Within ML-r2SCAN+U, ScCrGaBiO6 [C2/c] (remark: without LO-TO splitting) is found to have a highest optical phonon frequency at Γ of 716 cm⁻¹.
rock-salt NaH was studied in ML-r2SCAN (remark: without LO-TO splitting), where its highest optical phonon frequency at Γ equals 524 cm⁻¹.
Within ML-r2SCAN+U, ScMg2VO6 [R3] (remark: without LO-TO splitting) is found to have a highest optical phonon frequency at Γ of 760 cm⁻¹.
LaY3Sc4O12 [Pm] was studied in ML-r2SCAN (remark: without LO-TO splitting), where its highest optical phonon frequency at Γ equals 669 cm⁻¹.
La2MoCuAs2O2 [P-4m2] was studied in ML-r2SCAN (remark: without LO-TO splitting), where its highest optical phonon frequency at Γ equals 440 cm⁻¹.
Sn2GeSb5Se2 [R-3m] was studied in ML-r2SCAN+rVV10 (remark: without LO-TO splitting), where its highest optical phonon frequency at Γ equals 188 cm⁻¹.
C5H4PtN3O [Pnma] was studied in ML-r2SCAN+rVV10 (remark: without LO-TO splitting), where its highest optical phonon frequency at Γ equals 3390 cm⁻¹.
Within ML-r2SCAN, Sr7Mg2CrN7 [R-3m] (remark: without LO-TO splitting) is found to have a highest optical phonon frequency at Γ of 728 cm⁻¹.
Within ML-r2SCAN, BaSc2Se4 [Cmcm] (remark: without LO-TO splitting) is found to have a highest optical phonon frequency at Γ of 280 cm⁻¹.
Within ML-r2SCAN, Sr2Y2Al3TaO12 [P1] (remark: without LO-TO splitting) is found to have a highest optical phonon frequency at Γ of 821 cm⁻¹.
Within ML-r2SCAN, FrBiO3 [P63/mcm] (remark: without LO-TO splitting) is found to have a highest optical phonon frequency at Γ of 572 cm⁻¹.
Within ML-r2SCAN, MgZnBe4N4 [R3m] (remark: without LO-TO splitting) is found to have a highest optical phonon frequency at Γ of 890 cm⁻¹.